Rough figures, taken from calculations and perturbed at random

Hf substituting Ga and migrating via a Ga vacancy in charge state -2 in GaN (space group P63mc) (wurtzite) was studied in approximate r2SCAN, where its migration barrier (within the (0 0 1) plane) equals 2.71 eV. The Zr interstitial in charge state +4 in HfO2 (polar orthorhombic) was studied in approximate r2SCAN (remark: r2SCAN's barrier changed by +0.48 eV from the smaller supercell to the larger, so it may not be converged in the cell's size), where its activation energy for migration (along [0 0 1]) equals 2.55 eV. Within approximate r2SCAN, Ge on interstitial sites, q = 0 in bulk 2H-WSe2 (unpaired electrons: 2) (remark: r2SCAN's barrier changed by -0.14 eV from the smaller supercell to the larger, so it may not be converged in the cell's size; If the spin changes on the way, to 0 unpaired electrons, the barrier in r2SCAN could be as low as 0.63 eV; If the spin changes on the way, to 0 unpaired electrons, the barrier in HSE06 could be as low as 0.56 eV) is found to have a long-range migration barrier (within the (0 0 1) plane) of 1.03 eV. Within approximate HSE06, Fe atom at an interstitial site in charge state +2 in SiC (space group F-43m) (3C) (remark: At the highest saddle the closed shell isn't the lowest electronic state; If the spin changes on the way, to 4 unpaired electrons, the barrier in r2SCAN could be as low as 2.76 eV; If the spin changes on the way, to 4 unpaired electrons, the barrier in HSE06 could be as low as 2.55 eV; If the spin changes on the way, to 2 unpaired electrons, the barrier in r2SCAN in the smaller cell could be as low as 2.86 eV) is found to have an activation energy for migration (in all three dimensions) of 3.24 eV. Within approximate r2SCAN, Ta on interstitial sites with charge +2 in bixbyite Sc2O3 (unpaired electrons: 3) (remark: If the spin changes on the way, to 1 unpaired electrons, the barrier in r2SCAN could be as low as 2.02 eV; If the spin changes on the way, to 1 unpaired electrons, the barrier in HSE06 could be as low as 2.12 eV) is found to have an activation energy for migration (in all three dimensions) of 2.41 eV. La in interstitial configuration [+3] in β-Ga2O3 was studied in approximate HSE06 (remark: r2SCAN's barrier changed by +0.32 eV from the smaller supercell to the larger, so it may not be converged in the cell's size; In r2SCAN a form with the displaced host atom further from the guest, or the host further rearranged, lies up to 0.8 eV below the lowest compact form; The r2SCAN search in 90 sites also met a path whose top is at only about 1.1 eV), where its migration barrier (along [0 1 0]) equals 2.4 eV. Zn_Ti with a neighbouring V_Ti in C54 TiSi2 was studied in approximate r2SCAN, where its hopping barrier for long-range diffusion (along [1 0 -1]) equals 2.72 eV. Within approximate r2SCAN, the 0 state of W on interstitial sites in SiGe (space group F-43m) (ordered zinc-blende) (remark: At the highest saddle the closed shell isn't the lowest electronic state; If the spin changes on the way, to 2 unpaired electrons, the barrier in r2SCAN could be as low as 2.16 eV; If the spin changes on the way, to 2 unpaired electrons, the barrier in HSE06 could be as low as 2.18 eV; If the spin changes on the way, to 4 unpaired electrons, the barrier in r2SCAN in the smaller cell could be as low as 2.20 eV) is found to have a rate-limiting migration barrier (in all three dimensions) of 2.46 eV. Within approximate HSE06, the In interstitial [+3] in rhombohedral LaAlO3 (remark: The lowest form distorts the whole of the smaller supercell, so paths through it had only the larger one's lighter search) is found to have a migration enthalpy (in all three dimensions) of 1.12 eV. The 0 state of O interstitial in InGaAs2 (ordered zinc-blende) was studied in approximate r2SCAN, where its rate-limiting migration barrier (within the (0 0 1) plane) equals 1.09 eV. Within approximate r2SCAN, the Mn_Rh-V_Rh pair in Rh (space group Fm-3m) (fcc) is found to have a migration barrier (in all three dimensions) of 2.46 eV. The interstitial F atom in rock-salt TaC was studied in approximate r2SCAN, where its migration barrier (in all three dimensions) equals 0.92 eV.